# Predictions of a model fitted to DFT for real and hypothetical materials

We ran ML-DFT (r2SCAN) on Rb2SeO4·H2O (P21) and found that its static dielectric constant is 5.82. When the neutral Ta vacancy (V_Ta) in trigonal O15Sr5Ta4 (P-3m1, trigonal) (Ta-rich) is calculated with ML-DFT (r2SCAN), the formation energy is 14.00 eV.